Estimates, from a fitted model

Columns: ML-estimated refractive index; ML-estimated Young modulus [gigapascals]; ML-estimated bulk modulus [GPa]; ML-estimated highest optical phonon frequency [cm⁻¹]
NaSiNO = 1.7, 156, 100, 1081
YLiN2O7 = 1.7, 55, 44, 1478
InLaSr2H10 = 2.1, 66, 38, 1547
V3AlLi21N13 = 2.2, 148, 80, 826
Ba4Cs3Sb2F21 = 1.4, 35.4, 28, 572
Ca3Ag8Ge3O18Sb2 = 2.0, 80, 90, 809
LiBrO3 [R3m] = 1.7, 46.4, 29, 837
PbCNBi = 3.3, 41.9, 42, 1468
MgC2N2 = 1.4, 27.4, 25, 2293
Na2Mn2S3O12 = 1.6, 67, 50, 1249